## YAgZnAl (F-43m)
ML-r2SCAN meta-GGA results
Fermi-level density of states: 0.270 per eV per atom

## BaCu2Ga2 (I4/mmm)
ML-r2SCAN meta-GGA results
Fermi-level density of states: 0.461 per eV per atom

## Ir2In (Pnma)
ML-r2SCAN meta-GGA results
Fermi-level density of states: 0.619 per eV per atom

## AlNb2O6 (P321)
ML-r2SCAN meta-GGA results
Fermi-level density of states: 0.293 per eV per atom

## Au5GaSn (C2/c)
ML-r2SCAN meta-GGA results
Fermi-level density of states: 0.298 per eV per atom

## La3Fe2(HPt)2Pt (I4/mmm)
ML-r2SCAN meta-GGA results
Fermi-level density of states: 0.470 per eV per atom

## Sc4Hf4C7 (P2/m)
ML-r2SCAN meta-GGA results
Fermi-level density of states: 0.202 per eV per atom

## TaWCr4 (F-43m)
ML-r2SCAN meta-GGA results
Fermi-level density of states: 1.14 per eV per atom

## La7Sc2Te7H2S (R-3m)
ML-r2SCAN+rVV10 results
Fermi-level density of states: 0.536 per eV per atom

## Y2PdSi (P2_1/m)
ML-r2SCAN+rVV10 results
Fermi-level density of states: 0.240 per eV per atom

## Hf3Zr3Ti2Cd4Pb4 (R3)
ML-r2SCAN+rVV10 results
Fermi-level density of states: 0.452 per eV per atom

## TaTi5Ga4IrSe5 (P1)
ML-r2SCAN meta-GGA results
Fermi-level density of states: 0.350 per eV per atom

## Y4In3 (R-3)
ML-r2SCAN meta-GGA results
Fermi-level density of states: 0.76 per eV per atom

## La2Sm4Ga8Ge3 (R3)
ML-r2SCAN meta-GGA results
Fermi-level density of states: 0.374 per eV per atom

## La10Zr3Te3 (P-62m)
ML-r2SCAN meta-GGA results
Fermi-level density of states: 0.91 per eV per atom

## Sc3RuSb5 (P63/mcm)
ML-r2SCAN+rVV10 results
Fermi-level density of states: 0.479 per eV per atom